Surrogate-model predictions

{"formula": "TaSb2(001) on CeO2(111)", "xc": "surrogate r2SCAN+rVV10", "remark": "this method failed a lab check: work of separation", "work of separation per unit area [J/m²]": 2.62}
{"formula": "Pm-3m TlCl(100) on P42/mnm MnF2(110)", "xc": "surrogate r2SCAN+rVV10", "work of separation per unit area [J/m²]": 0.25}